These calculated values have been blurred a little, so none is exact

Task: estimate the approximate HSE06 hybrid DFT result for the N-Si pair (N_i–Si_Hf) in monoclinic HfO2 (remark: N_i can rearrange into a lower defect).
Answer: pair binding energy (positive = bound) for neutral pair from neutral constituents 0.82 eV